Machine-learning estimates for materials that may not exist

With ML-r²SCAN, we obtain for Li2Nb2SeS3 (No. 156) (at 300 K) a monoisotopic lattice thermal conductivity of 10.4 W/(m K).
With ML-r²SCAN, we obtain for Li2Sc3Mo3O13 (No. 2) (at 300 K) a monoisotopic lattice thermal conductivity of 4.3 W/(m K).
Calculations on Pt2GeO6 (No. 12) (at 300 K) with ML-r2SCAN+rVV10 yield a monoisotopic lattice thermal conductivity of 74 W/(m K).
With ML-r²SCAN, we obtain for TaPdIn (No. 216) (at 300 K) a monoisotopic lattice thermal conductivity of 15.7 W/(m K).
Calculations on SnPtS (No. 217) (temperature: 300) with ML-r²SCAN yield a mean κ_lat at room temperature with no phonon–isotope scattering (r2SCAN phonon BTE) of 14.1 W/(m K).
Calculations on SrVO2(PO4) (No. 14) (at 300 K) with ML-r²SCAN yield a monoisotopic lattice thermal conductivity of 2.19 W/(m K).
With ML-r²SCAN, we obtain for La8SbAs7 (F-43m) a mean κ_lat at room temperature with no phonon–isotope scattering (r2SCAN phonon BTE) of 6.0 W/(m K).
Calculations on Mg2CdTeSe2 (No. 186) (at 300 K) with ML-r²SCAN yield a monoisotopic lattice thermal conductivity of 6.9 W/(m K).
With ML-r2SCAN+rVV10, we obtain for HfTeS4 (No. 10) (at 300 K) a monoisotopic lattice thermal conductivity of 4.4 W/(m K).
With ML-r2SCAN+rVV10, we obtain for Cs3SnTe3 (C2/c) (at 300 K) a monoisotopic lattice thermal conductivity of 0.250 W/(m K).
Calculations on Tl3La2BiSe6 (No. 12) (at 300 K) with ML-r2SCAN+rVV10 yield a monoisotopic lattice thermal conductivity of 0.73 W/(m K).
Calculations on Al5As3O3 (No. 25) with ML-r²SCAN yield a mean κ_lat at room temperature with no phonon–isotope scattering (r2SCAN phonon BTE) of 16.8 W/(m K).
With ML-r2SCAN+rVV10, we obtain for TiSnSe4 (No. 36) a mean κ_lat at room temperature with no phonon–isotope scattering (r2SCAN phonon BTE) of 3.24 W/(m K).
With ML-r²SCAN, we obtain for Sr3OS2 (No. 164) (at 300 K) a monoisotopic lattice thermal conductivity of 5.2 W/(m K).
With ML-r²SCAN, we obtain for ScMoN3 (P21/m) (at 300 K) a monoisotopic lattice thermal conductivity of 14.9 W/(m K).
With ML-r²SCAN, we obtain for La6TeO12 (R-3) (at 300 K) a monoisotopic lattice thermal conductivity of 4.6 W/(m K).
Calculations on SrMnSnO4 (No. 74) (at 300 K) with ML-r2SCAN+U yield a monoisotopic lattice thermal conductivity of 4.4 W/(m K).
Calculations on K4SrLi4Pa2S9 (P-1) with ML-r²SCAN yield a mean κ_lat at room temperature with no phonon–isotope scattering (r2SCAN phonon BTE) of 2.01 W/(m K).
With ML-r²SCAN, we obtain for MgSc2TiS6 (R-3) (at 300 K) a monoisotopic lattice thermal conductivity of 3.5 W/(m K).
With ML-r²SCAN, we obtain for LiMgF3 (No. 62) (at 300 K) a monoisotopic lattice thermal conductivity of 4.0 W/(m K).
With ML-r2SCAN+rVV10, we obtain for CoAl2Se4 (No. 11) a mean κ_lat at room temperature with no phonon–isotope scattering (r2SCAN phonon BTE) of 6.0 W/(m K).
With ML-r²SCAN, we obtain for aluminum tantalate (AlTaO4) (No. 30) (at 300 K) a monoisotopic lattice thermal conductivity of 9.0 W/(m K).
With ML-r²SCAN, we obtain for Rb2Cu2ThS4 (No. 12) a mean κ_lat at room temperature with no phonon–isotope scattering (r2SCAN phonon BTE) of 1.47 W/(m K).
With ML-r²SCAN, we obtain for CaMg2O4 (No. 88) a mean κ_lat at room temperature with no phonon–isotope scattering (r2SCAN phonon BTE) of 10.3 W/(m K).